Neural-network predictions for possibly hypothetical materials (not first-principles results):

[ML-DFT-HSE06] B1 AlN, S atom occupying a N lattice site (S(N)) (remark: further charges may be stable): transition level above valence band (+1/0) = 5.66 eV
[ML-DFT-HSE06] AgAlS2 [I-42d, No. 122], samarium-on-silver substitution (remark: further charges may be stable; 4f levels left out): transition level above valence band (+1/0) = 2.67 eV
[ML-DFT-HSE06] MgZn2Te3 [Cc], interstitial Te (remark: further charges may be stable): transition level above valence band (+1/0) = 0.37 eV
[ML-r²SCAN with HSE06 band edges] Hf₂ON₂ [No. 1], interstitial Hf (Hfᵢ) (remark: further charges may be stable): transition level above valence band (+1/0) = 2.99 eV
[ML-DFT-HSE06] AgGaGeS₄ [No. 82], Sb atom occupying a Ge lattice site (Sb(Ge)) (remark: further charges may be stable): transition level above valence band (+1/0) = 1.61 eV
[ML-DFT-HSE06] RbNaPa₂Ti₂O₁₀ [No. 1], vacancy on the O sublattice (V(O)) (remark: further charges may be stable): transition level above valence band (+1/0) = 4.14 eV
[ML-r²SCAN with HSE06 band edges] Ag₃ScSe₂ [No. 214], interstitial Sc (Scᵢ) (remark: further charges may be stable): transition level above valence band (+1/0) = 0.78 eV
[ML-DD-RSH-CAM] NaDySe2 [R-3m], Mg on Dy's site (remark: further charges may be stable; 4f levels left out): transition level above valence band (+1/0) = 0.34 eV
[ML-r²SCAN with HSE06 band edges] Ca2Mg2GeSi [P4mm], Cr on Ge's site (remark: further charges may be stable): transition level above valence band (+1/0) = 0.04 eV
[ML-DFT-HSE06] KNa₄NbO₅ [No. 2], Cl atom occupying an O lattice site (Cl(O)) (remark: further charges may be stable): transition level above valence band (+1/0) = 3.72 eV
[ML-r²SCAN+rVV10 with HSE06 band edges] GeSiAs [No. 166], interstitial Si (Siᵢ) (remark: further charges may be stable): transition level above valence band (+1/0) = 0.18 eV
[ML-DFT-HSE06] CsBiMo₂O₈ [No. 6], vacancy on the O sublattice (V(O)) (remark: further charges may be stable): transition level above valence band (+1/0) = 3.73 eV
[ML-DFT-HSE06] Mg3ZnSe4 [P-43m], Fe on Mg's site (remark: further charges may be stable): transition level above valence band (+1/0) = 0.87 eV
[ML-DD-RSH-CAM] MgGa₂O₄ [No. 91], Li atom occupying a Mg lattice site (Li(Mg)) (remark: further charges may be stable): transition level above valence band (+1/0) = 1.70 eV
[ML-r²SCAN with HSE06 band edges] Y3Te2NO [P21], Te vacancy (remark: further charges may be stable): transition level above valence band (+1/0) = 1.95 eV
[ML-r²SCAN with HSE06 band edges] Ba₂CuWO₆ [No. 87], Cl atom occupying an O lattice site (Cl(O)) (remark: further charges may be stable): transition level above valence band (+1/0) = 2.65 eV
[ML-DD-RSH-CAM] PtO2 [Pnnm], N on O's site (remark: further charges may be stable): transition level above valence band (+1/0) = 0.25 eV
[ML-r²SCAN with HSE06 band edges] ZnTiO₃ [No. 161], Ti on the Zn site (Ti(Zn)) (remark: further charges may be stable): transition level above valence band (+1/0) = 3.95 eV
[ML-DD-RSH-CAM] CaLa2TiO6 [P21/c], O vacancy (remark: further charges may be stable): transition level above valence band (+1/0) = 4.99 eV
[ML-r²SCAN with HSE06 band edges] fischesserite Ag3AuSe2, Sm at the Ag position (remark: further charges may be stable; 4f levels left out): transition level above valence band (+1/0) = 0.87 eV
[ML-DFT-HSE06] CaCdSe₂ [No. 115], Se on the Cd site (Se(Cd)) (remark: further charges may be stable): transition level above valence band (+1/0) = 0.71 eV
[ML-DD-RSH-CAM] Mg₂HfO₄ [No. 36], vacancy on the O sublattice (V(O)) (remark: further charges may be stable): transition level above valence band (+1/0) = 5.49 eV
[ML-DFT-HSE06] Mo₃TeBr₇ [No. 156], vacancy on the Br sublattice (V(Br)) (remark: further charges may be stable): transition level above valence band (+1/0) = 1.15 eV
[ML-DFT-HSE06] Be₄Te₃S [No. 115], Li atom occupying a Be lattice site (Li(Be)) (remark: further charges may be stable): transition level above valence band (+1/0) = 0.01 eV